# Output of a DFT surrogate

A carbon dopant on a phosphorus site in Cd1 P2 Sr1 [P-62m] was studied in ML-r2SCAN+rVV10 with HSE06 band edges (remark: further charges may be stable), where its transition level above valence band (0/-1) equals 0.56 eV. Within ML-r2SCAN with HSE06 band edges, W on Ta's site in Ba5Ta4O15 [P-3m1] (remark: further charges may be stable) is found to have a transition level above valence band (0/-1) of 4.24 eV. Within ML-r2SCAN+rVV10 with HSE06 band edges, Al on Si's site in Ag2SiSe3 [P-1] (remark: further charges may be stable) is found to have a transition level above valence band (0/-1) of 0.16 eV. A vanadium dopant on a magnesium site in Mg3 Se1 Te2 [Cc] was studied in ML-DD-RSH-CAM (remark: further charges may be stable), where its transition level above valence band (0/-1) equals 3.27 eV. A lithium dopant on a strontium site in Ca1 O6 Sr2 W1 [P2_1/c] was studied in ML-r2SCAN with HSE06 band edges (remark: further charges may be stable), where its transition level above valence band (0/-1) equals 1.30 eV. Within ML-hybrid DFT (HSE06), a phosphorus dopant on a selenium site in Ga1 Se1 [R-3m] (remark: further charges may be stable) is found to have a transition level above valence band (0/-1) of 0.07 eV. H vacancy in Cs2NaInH6 [Fm-3m] was studied in ML-r2SCAN with HSE06 band edges (remark: further charges may be stable), where its transition level above valence band (0/-1) equals 2.84 eV. A boron dopant on a silicon site in Os2 Si3 [Pbcn] was studied in ML-DD-RSH-CAM (remark: further charges may be stable), where its transition level above valence band (0/-1) equals 0.00 eV.